At the ML-r2SCAN+rVV10 with HSE06 band edges level, antisite nitrogen on the hydrogen sublattice in triclinic C<sub>6</sub>H<sub>11</sub>NO<sub>4</sub> in P1 (under the most favorable growth conditions for the defect) (remark: further charges may be stable) shows a midgap formation energy of 1.07 eV.

According to ML-r2SCAN+rVV10 with HSE06 band edges, O on Sn's site in Sc2SnO4 in Fd-3m (in the growth that favours it most) (remark: further charges may be stable) has a midgap formation energy of 1.74 eV.

According to ML-r2SCAN with HSE06 band edges, hydrogen in an interstitial position in tetragonal SrMg<sub>2</sub>Sn<sub>2</sub>O<sub>7</sub> in I4/mmm (under the most favorable growth conditions for the defect) (remark: further charges may be stable) has a midgap formation energy of 0.13 eV.

According to ML-r2SCAN with HSE06 band edges, a magnesium dopant on a scandium site in tetragonal ScVO<sub>4</sub> in I4<sub>1</sub>/a (under the most favorable growth conditions for the defect) (remark: further charges may be stable) has a midgap formation energy of 0.96 eV.

According to ML-r2SCAN with HSE06 band edges, a native oxygen interstitial in hexagonal La<sub>4</sub>Sb<sub>2</sub>O<sub>9</sub> in P6<sub>3</sub>/m (under the most favorable growth conditions for the defect) (remark: further charges may be stable) has a midgap formation energy of 0.21 eV.

At the ML-r2SCAN+rVV10 with HSE06 band edges level, Y on Ba's site in Ba(OH)I in Pnma (in the growth that favours it most) (remark: further charges may be stable) shows a midgap formation energy of 1.83 eV.

According to an ML model of the study of a defect (r2SCAN+rVV10, against HSE06's band edges, with one trapped carrier's self-interaction removed), a vanadium dopant on an aluminum site in orthorhombic AlSeI in Pnma (remark: further charges may be stable) has a formation energy of the defect with the Fermi level at mid-gap, under growth conditions that favour it of 0.76 eV.

According to ML-r2SCAN with HSE06 band edges, antisite germanium on the manganese sublattice in orthorhombic Mn<sub>2</sub>GeSeS<sub>2</sub> in Imm2 (under the most favorable growth conditions for the defect) (remark: further charges may be stable) has a midgap formation energy of 0.61 eV.

At the ML model of the study of a defect (r2SCAN+rVV10, against HSE06's band edges, with one trapped carrier's self-interaction removed) level, a phosphorus dopant on a tellurium site in monoclinic Mg<sub>2</sub>CdBe<sub>2</sub>Te<sub>5</sub> in Cc (remark: further charges may be stable) shows a formation energy of the defect with the Fermi level at mid-gap, under growth conditions that favour it of 0.28 eV.

According to ML-r2SCAN with HSE06 band edges, a strontium vacancy in trigonal SrBe<sub>15</sub>O<sub>16</sub> in P3 (under the most favorable growth conditions for the defect) (remark: further charges may be stable) has a midgap formation energy of -0.69 eV.

At the ML-r2SCAN with HSE06 band edges level, a silicon dopant on a boron site in orthorhombic Sr<sub>3</sub>B<sub>2</sub>N<sub>4</sub> in Pnnm (under the most favorable growth conditions for the defect) (remark: further charges may be stable) shows a midgap formation energy of 2.23 eV.

At the ML model of the study of a defect (r2SCAN+rVV10, against HSE06's band edges) level, Sb on Ge's site in Cd2SnGeAs4 in I-4 (remark: further charges may be stable) shows a formation energy of the defect with the Fermi level at mid-gap, under growth conditions that favour it of 0.35 eV.

At the ML-r2SCAN+rVV10 with HSE06 band edges level, As vacancy in InGeSiAs in Cc (in the growth that favours it most) (remark: further charges may be stable) shows a midgap formation energy of 2.11 eV.

At the ML-r2SCAN with HSE06 band edges level, a zinc vacancy in cubic ZnGa<sub>2</sub>O<sub>4</sub> in Fd-3m (under the most favorable growth conditions for the defect) (remark: further charges may be stable) shows a midgap formation energy of 3.53 eV.

According to ML-r2SCAN with HSE06 band edges, Ga on Ti's site in La4TiO8 in P42/n (in the growth that favours it most) (remark: further charges may be stable) has a midgap formation energy of -0.27 eV.

According to an ML model of the study of a defect (r2SCAN, against HSE06's band edges), a phosphorus dopant on a sulfur site in monoclinic CsAg<sub>3</sub>S<sub>2</sub> in C2/m (remark: further charges may be stable) has a formation energy of the defect with the Fermi level at mid-gap, under growth conditions that favour it of 1.95 eV.

At the ML-r2SCAN with HSE06 band edges level, a carbon dopant on an oxygen site in orthorhombic Y<sub>2</sub>Cr<sub>3</sub>O<sub>12</sub> in Fddd (under the most favorable growth conditions for the defect) (remark: further charges may be stable) shows a midgap formation energy of 4.73 eV.

According to ML-r2SCAN with HSE06 band edges, a carbon dopant on an oxygen site in tetragonal Ca<sub>2</sub>Gd<sub>2</sub>O<sub>5</sub> in I422 (under the most favorable growth conditions for the defect) (remark: further charges may be stable) has a midgap formation energy of 3.28 eV.

At the ML-r2SCAN with HSE06 band edges level, Nb on Ti's site in Pb5ZrTi4O15 in Cmm2 (in the growth that favours it most) (remark: further charges may be stable) shows a midgap formation energy of 0.29 eV.

According to ML-r2SCAN+rVV10 with HSE06 band edges, Te vacancy in HgSr3Te4 in Pmn21 (in the growth that favours it most) (remark: further charges may be stable) has a midgap formation energy of 1.89 eV.

According to ML-r2SCAN with HSE06 band edges, an antimony dopant on a germanium site in olivine-type Ca<sub>2</sub>GeO<sub>4</sub> (under the most favorable growth conditions for the defect) (remark: further charges may be stable) has a midgap formation energy of 0.63 eV.

At the ML-r2SCAN with HSE06 band edges level, an arsenic dopant on an oxygen site in triclinic GdCuO<sub>2</sub> in P1 (under the most favorable growth conditions for the defect) (remark: further charges may be stable) shows a midgap formation energy of 4.57 eV.

According to ML-r2SCAN with HSE06 band edges, Si on Al's site in MgAl2Ge2O8 in P21/c (in the growth that favours it most) (remark: further charges may be stable) has a midgap formation energy of -0.35 eV.

According to an ML model of the study of a defect (r2SCAN, against HSE06's band edges), oxygen in an interstitial position in orthorhombic NaAgAs<sub>2</sub> in Pna2<sub>1</sub> (remark: further charges may be stable) has a formation energy of the defect with the Fermi level at mid-gap, under growth conditions that favour it of 1.31 eV.